Machine-learning estimates, not calculations

| Crystal | Theory | Remark | Work of separation [J/m²] |
|---|---|---|---|
| Pd2Ge(10-10) [P-62m] on Ac(110) [Fm-3m] | estimated r²SCAN+rVV10 | - | 3 |
| ScAs(100) [Fm-3m] on Ta(100) [Im-3m] | estimated r²SCAN+rVV10 | - | 2.7 |
| film of Cu(111) on tetragonal zirconia-structured HfO2(001) | estimated r²SCAN+rVV10 | this method failed a lab check: a work of adhesion's change between two substrates | 0.8 |
| Sr2B2O5(001) [P21/c] on GaSb(110) [F-43m] | estimated r²SCAN+rVV10 | - | 0.4 |
| P6/mmm NbB2(10-11) on P63/mmc Ti2GaN(0001) | estimated r²SCAN+rVV10 | - | 4.6 |
| Ti2AlN(0001) [P63/mmc] on GaS(0001) [P63/mmc] | estimated r²SCAN+rVV10 | this method failed a lab check: work of separation | 1.8 |
| Pt3Ge(101) [I4/mcm] on Pd3Sn(111) [Pm-3m] | estimated r²SCAN+rVV10 | - | 3.2 |
| P63/mmc V2GaC(0001) on R-3m Bi4Te3(10-14) | estimated r²SCAN+rVV10 | this method failed a lab check: work of separation | 2.9 |
| Cu3Sn(100) [Pmmn] on Li(111) [Im-3m] | estimated r²SCAN+rVV10 | - | 1.9 |
| Rh(110) [Fm-3m] on PbTi3O7(001) [P21/m] | estimated r²SCAN+rVV10 | this method failed a lab check: work of separation | 1.7 |
| Cu2S(100) [P43212] on Mg2NF(101) [I41/amd] | estimated r²SCAN+rVV10 | - | 0.9 |
| PdTe2(0001) [P-3m1] on Ag2F(01-11) [P-3m1] | estimated r²SCAN+rVV10 | - | 1 |
| PdHg(110) [P4/mmm] on Nb3Sn(110) [Pm-3n] | estimated r²SCAN+rVV10 | - | 3.2 |
| film of TiAl(101) on β-gallia-structured Ga2O3(100) | estimated r²SCAN+rVV10 | this method failed a lab check: a work of adhesion's change between two substrates | 1.3 |
| I4/mcm Co2B(110) on Fm-3m SrF2(111) | estimated r²SCAN+rVV10 | this method failed a lab check: work of separation | 1.2 |
| TiO(20-1) [C2/m] on NbIr(110) [P4/mmm] | estimated r²SCAN+rVV10 | - | 3.5 |
| Fm-3m VN(100) on P6/mmm AlB2(0001) | estimated r²SCAN+rVV10 | - | 1.8 |
| YB4(001) [P4/mbm] on NbN(100) [Fm-3m] | estimated r²SCAN+rVV10 | - | 2.3 |
| Ti3SiC2(10-12) [P63/mmc] on FeGa3(101) [P42/mnm] | estimated r²SCAN+rVV10 | this method failed a lab check: work of separation | 2.6 |
| ScS(100) [Fm-3m] on ScSb(100) [Fm-3m] | estimated r²SCAN+rVV10 | - | 0.6 |
| Fm-3m ZrN(100) on Im-3m Mo(110) | estimated r²SCAN+rVV10 | - | 3.4 |
| P63/mcm Hf5Al3N(10-10) on C2/m TaAs2(20-1) | estimated r²SCAN+rVV10 | - | 3 |
| Cmcm CrB(010) on Pnma ZrPtGe(001) | estimated r²SCAN+rVV10 | - | 4.4 |
| MgS(100) [Fm-3m] on KBr(100) [Fm-3m] | estimated r²SCAN+rVV10 | - | 0.2 |